# Values estimated by a neural network (not simulated directly)

| Compound | Symmetry | Functional | Remark | Result |
|---|---|---|---|---|
| Zr₂TcZn | P4/mmm | ML-r2SCAN | - | magnetic moment per atom 0.00 Bohr magnetons per atom |
| Mg₆Ag₅Cu | Immm | ML-r2SCAN | - | transverse wave speed cT 2.4 km s⁻¹ |
| amorphous Hf₀.₃₈Si₀.₂₃Y₀.₂₁Al₀.₁₈Ox | - | ML-r²SCAN+rVV10 | a learned potential made the glass | mean bond length 2.03 Å |
| Fe₅Cu₃Ni₆Rh | P4mm | ML-r2SCAN | - | interband part of Im ε(ω) at a photon energy of 1.25 eV 29 |
| Hf₆NiSn | Pm3̄ | ML-r2SCAN | - | single-crystal elastic constant C11 215 GPa |
| SbAgTe₂ | P2₁2₁2₁ | ML-r2SCAN | - | vibrational free energy at 298 K -77 meV per atom |
| Nb₅Pt₃B | P6₃/mcm | ML-r2SCAN | - | electronic density of states at the Fermi level N(EF) 0.7 per eV per atom |
| Be₃MnO₄ | P4̄3m | ML-r²SCAN+U | - | energy gain of the FM state over the most stable alternative spin configuration -66 meV per magnetic atom |